formula	symmetry	functional	refractive index
PbO (lead(II) oxide)	Fm-3m	ML-HSE06	2.7
GaCuBr₄	P-42c	ML-HSE06	1.9
FrNb(AsO4)2	C2/m	ML-HSE06	1.7
NVO5	Pnma	ML-HSE06	1.8
V₂LaBaO₆	I-4m2	ML-r2SCAN+U and HSE06	2.5
Be₃PN	C2/m	ML-HSE06	2.6
TiCo₄S₈	F-43m	ML-HSE06	3.4
BiSc₃Dy₂Se₃S₆	R3c	ML-HSE06	2.7
Sn₃Sr₂S₈	P6₃mc	ML-r²SCAN	2.4
RhSr₂SiBr₆	C2/m	ML-HSE06	2.1
ScCrS3	Pnma	ML-HSE06	2.9
LiKHO₃	Pna2₁	ML-HSE06	1.50
Gd₂Sn₂O₇ (gadolinium stannate)	P1	ML-r2SCAN and HSE06	2.0
Ga₄SbP₃	P-43m	ML-r2SCAN, of the electrons alone, at long wavelengths	3.3
BaMgH4	Cmc21	ML-r²SCAN	2.0
Ca₇H₁₂Cl₂	P-6	ML-r²SCAN	2.0
YI₃ (yttrium iodide)	C2/m	ML-r2SCAN+U+rVV10 and HSE06	2.0
Ni₄ZnMgNa₂F₁₆	P-1	ML-HSE06	1.60
Sr7Pt(BO3)6	R-3	ML-r²SCAN	1.8
V₂O₁₁Se₂	C2/c	ML-HSE06	1.9
SbNiO3	P-1	ML-HSE06, on the structure from r2SCAN+U, of the electrons alone, at long wavelengths	2.2
Sc3InNi2O8	P-1	ML-r2SCAN and PBEsol+U	2.2
wurtz-stannite SnCdLi₂S₄	-	ML-r2SCAN, of the electrons alone, at long wavelengths	2.1
CoAc₇Cl₁₂	R-3	ML-HSE06	2.3
SrNi2TeO6	P21/c	ML-r2SCAN+U and HSE06	1.9
CdS₂	P4₃2₁2	ML-r²SCAN	2.5
NbScIrO₆	P4₂nm	ML-r²SCAN	3.0
Ba₃Te₂S	P-3m1	ML-HSE06	2.2
HfY₂Ag₂S₆	P-31m	ML-r²SCAN	2.7
MgSi2Ag4Ge2S11	P-1	ML-r²SCAN	2.4
MnInF₆	P-1	ML-HSE06	1.55
Sr₃(AsO₄)₂ (strontium arsenate)	R-3m	ML-HSE06	1.8